These calculated values have been blurred a little, so none is exact.

Result for La3Nb on top of a-SiO2 (remark: a learned potential made the glass), approximate DFT-r2SCAN level, unrelaxed work of separation: about 2.06 J/m².
In this work, the unrelaxed work of separation for crystalline Os3Ru on top of a-ZrO2, with 4.5 interfacial O atoms per nm² (remark: a learned potential made the glass) at the approximate DFT-r2SCAN level is about 2.11 J/m².
As for crystalline titanium carbide on top of a-Al2O3 (remark: a learned potential made the glass), the unrelaxed work of separation with approximate DFT-r2SCAN comes out at 1.10 J/m².
For monolayer antimony telluride on a tantalum(110) electrode (remark: the sheet didn't stay whole), approximate r2SCAN+rVV10 gives the unrelaxed work of separation as about 3.91 J/m².
